Estimates for ideal, clean interfaces

{"compound": "P4/mcc TaTe4(100) on P-3m1 ZrTe2(0001)", "method": "estimated r2SCAN+rVV10", "work of separation per unit area [J m-2]": 0.3}
{"compound": "LaSe (100) on a Co3O4 (100) substrate", "method": "estimated r2SCAN+rVV10", "remark": "this method failed a lab check: work of separation", "work of separation per unit area [J m-2]": 3.9}